Estimated by a model fitted to DFT

ML-estimated HSE06 gives Zr at a Si site beside a Sn atom occupying a Si site in β-Si3N4 (remark: shallow levels aren't counted) a (+1/0) level measured from the valence band maximum of 0 eV. ML-predicted HSE06 predicts that interstitial O beside substitutional Y on the In sublattice in bixbyite In2O3 [Ia-3] (remark: shallow levels aren't counted) has a transition level above valence band (+2/+1) of 0.67 eV. estimated HSE06 gives phosphorus on the aluminum site beside nitrogen replacing an oxygen atom in α-Al2O3 (remark: shallow levels aren't counted) a transition level above valence band (+5/+3) of 0.42 eV. ML-estimated HSE06 gives the Li_Sc-Fe_i pair in cubic Sc2O3 [Ia-3] (remark: shallow levels aren't counted) a 0/-1 level, VBM-referenced of 3.32 eV. surrogate HSE06 predicts that substitutional Mn on the Zr sublattice paired with Ti replacing a Zr atom in monoclinic ZrO2 (remark: shallow levels aren't counted) has a (-2/-3) level measured from the valence band maximum of 4.16 eV. ML-HSE06 gives one Al atom in place of a host Zn atom and Mn on the Zn sublattice side by side in zinc-blende ZnSe [F-43m] (remark: shallow levels aren't counted) an energy of the +1/0 transition above the valence band top of 1.53 eV. estimated HSE06 predicts that a complex of the Al_C substitutional defect and Li at an interstitial site at nearest-neighbour separation in 4H-SiC [P63mc] (remark: shallow levels aren't counted) has a transition level for +2/+1 relative to the VBM of 0.41 eV. estimated HSE06 predicts that the 1NN complex of a single Li interstitial with a single Ga atom replacing W in bulk 2H-WSe2 (remark: shallow levels aren't counted) has a transition level above valence band (-1/-2) of 0.67 eV. surrogate HSE06 predicts that a nearest-neighbor pair of an extra, interstitial Co atom and P replacing a Ti atom in anatase TiO2 (remark: shallow levels aren't counted) has a +4/+3 level, VBM-referenced of 1.47 eV. ML-HSE06 gives a complex of substitutional B on the Si site and Te on the O sublattice at nearest-neighbour separation in α-quartz SiO2 (remark: shallow levels aren't counted) an energy of the 0/-1 transition above the valence band top of 3.96 eV. estimated HSE06 predicts that P on C's site next to interstitial Co in diamond (C) (remark: shallow levels aren't counted) has a ε(+2/+1) − E_V of 2.45 eV. ML-hybrid DFT (HSE06) gives O on the Hf site paired with interstitial vanadium in monoclinic HfO2 (remark: shallow levels aren't counted) an E(-3/-4) - E_VBM of 5.08 eV. estimated HSE06 gives Be occupying one Si site paired with Pt at a site normally held by Si at nearest-neighbour distance in diamond cubic Si [Fd-3m] (remark: shallow levels aren't counted) a transition level above valence band (-1/-2) of 1.06 eV. estimated HSE06 gives Mg on the Y sublattice next to one B atom in place of a host Y atom in cubic Y2O3 (remark: shallow levels aren't counted) a E(-1/-2) − E_VBM of 5.35 eV. ML-HSE06 gives the Mo_B-Sn_B pair in cubic BAs (remark: shallow levels aren't counted) a thermodynamic +1/0 level above the valence band of 1.73 eV. ML-HSE06 gives Cu on Hf's site next to a vacancy of Si in HfSiO4 [I41/amd] (remark: shallow levels aren't counted) a ε(-3/-6) − E_V of 3.67 eV. estimated HSE06 gives Mg on Hf's site next to a vacancy of Hf in Hf0.5Zr0.5O2 in hafnia's polar orthorhombic form, with Hf and Zr in alternate (001) planes (remark: shallow levels aren't counted) a transition level above valence band (-3/-4) of 2.1 eV. ML-HSE06 predicts that the Ba_Ga-Zr_Ga complex in β-Ga2O3 (remark: shallow levels aren't counted) has a ε(+2/+1) − E_V of 0.65 eV. ML-HSE06 predicts that substitutional Ag adjacent to vanadium in an interstitial position in Ge (remark: shallow levels aren't counted) has a transition level above valence band (+1/0) of 0.17 eV. surrogate HSE06 predicts that Nb on Sr's site next to Y on Sr's site in tetragonal SrTiO3 [I4/mcm] (remark: shallow levels aren't counted) has a transition level above valence band (+3/+2) of 2.76 eV. ML-predicted HSE06 predicts that Na occupying one Mg site and K substituting for Mg side by side in rock-salt MgO (remark: shallow levels aren't counted) has a transition level above valence band (+1/0) of 0.29 eV. ML-estimated HSE06 predicts that As on Ca's site next to Ga on Ca's site in fluorite CaF2 (remark: shallow levels aren't counted) has a 0/-2 level, VBM-referenced of 6.98 eV. surrogate HSE06 predicts that Sb at a site normally held by In immediately neighbouring Hf at a site normally held by Ga in CuAu-I ordered InGaAs2 (an ordered alloy) (remark: shallow levels aren't counted) has a +3/+1 charge-state transition energy above the VBM of 0.53 eV. surrogate HSE06 predicts that a V_O vacancy beside cadmium substituting for tin in tetragonal rutile SnO2 (remark: shallow levels aren't counted) has a +1/0 charge-state transition energy above the VBM of 0.57 eV.